## BaTiO3/Sr0.5Pb0.5Zr0.5Ti0.5O3 heterojunction, strained to KTa0.5Nb0.5O3 (001)
an ML model of a dielectric-dependent hybrid+SOC results
remark: this method failed a lab check
electron barrier from BaTiO3 into Sr0.5Pb0.5Zr0.5Ti0.5O3: 0.89 eV

## β-Al0.25In0.5Ga1.25O3/β-Al0.75In0.25GaO3 heterojunction, strained to β-Al0.5In0.5GaO3 (010)
an ML model of a dielectric-dependent hybrid+SOC results
remark: this method failed a lab check
electron barrier from β-Al0.25In0.5Ga1.25O3 into β-Al0.75In0.25GaO3: 0.71 eV